Surrogate-model predictions

ML-HSE06 gives a pair made of a zirconium-for-zinc substitution and manganese in an interstitial position (Zr_Zn–Mn_i) in cubic ZnTe an E_b ((Zr_Zn-Mn_i)• from Zr_Zn× + Mn_i•, positive = bound) of 0.62 eV.
estimated HSE06 predicts that In on Si's site next to interstitial O in Si2N2O [Cmc21] has an E_b ((In_Si-O_i)• from In_Si× + O_i•, positive = bound) of 0.93 eV.
surrogate HSE06 gives a pair made of a carbon-for-oxygen substitution and a chlorine-for-oxygen substitution (C_O–Cl_O) in theta-Al2O3 (remark: shallow levels aren't counted) a (4+/5+) transition level above the valence band of 0.85 eV.
ML-HSE06 predicts that C on O's site next to interstitial Cu in wurtzite BeO [P63mc] has an E_b ((C_O-Cu_i)′′′ from C_O′′ + Cu_i′, positive = bound) of 0.3 eV.
ML-predicted r2SCAN predicts that Pt migration by the interstitial mechanism in ZrSiO4 [I41/amd] (zircon-type, charge +2) has a migration barrier of 1.09 eV.
ML-HSE06 gives a pair made of a phosphorus-for-oxygen substitution and a silicon-for-zirconium substitution (P_O–Si_Zr) in ordered Hf0.5Zr0.5O2 [#7] (an ordered alloy) (remark: shallow levels aren't counted) a (5+/7+) transition level below the conduction band of 4.24 eV.
estimated HSE06 gives a pair made of a boron-for-aluminum substitution and a silicon-for-nitrogen substitution (B_Al–Si_N) in wurtzite AlN [#186] (remark: shallow levels aren't counted) a (3+/5+) transition level above the valence band of 0.39 eV.
estimated HSE06 predicts that Be on In's site next to Ga on In's site in bixbyite In2O3 [Ia-3] (remark: shallow levels aren't counted) has a (-/0) acceptor level above the valence band of 1.27 eV.
ML-estimated HSE06 gives a pair made of an arsenic-for-hafnium substitution and a phosphorus-for-hafnium substitution (As_Hf–P_Hf) in baddeleyite-type HfO2 an E_b ((As_Hf-P_Hf)× from As_Hf′ + P_Hf•, positive = bound) of 0.83 eV.
ML-predicted HSE06 gives Ca on W's site next to Na on W's site in 2H-WSe2 [P63/mmc] an E_b ((Ca_W-Na_W)′′ from Ca_W′ + Na_W′, positive = bound) of 1.41 eV.
ML-HSE06 predicts that Pt on Si's site next to interstitial vanadium (V, which isn't a vacancy) in diamond cubic Si [Fd-3m] has an E_b ((Pt_Si-vanadium_i)× from Pt_Si′ + vanadium_i•, positive = bound) of 1.47 eV.
estimated r2SCAN predicts that interstitial tungsten diffusion in yttrium oxide Y2O3 [#206] (bixbyite, singly positive) has a migration barrier of 1.84 eV.
ML-HSE06 predicts that Hf migration by the interstitial mechanism in LiTaO3 [R3c] (rhombohedral, charge +2) has a migration barrier of 2.28 eV.
ML-predicted HSE06 gives a pair made of an arsenic-for-silicon substitution and iron in an interstitial position (As_Si–Fe_i) in α-quartz SiO2 [#154] an E_b (Fermi level at the conduction band minimum, positive = bound) of 0.74 eV.
surrogate r2SCAN predicts that interstitial bromine diffusion in BAs [#216] (zinc-blende, singly negative) has a migration barrier of 1.48 eV.
ML-HSE06 predicts that Ca on Ga's site next to interstitial Ni in beta-Ga2O3 [C2/m] (remark: shallow levels aren't counted) has a (0/+) donor level above the valence band of 2.99 eV.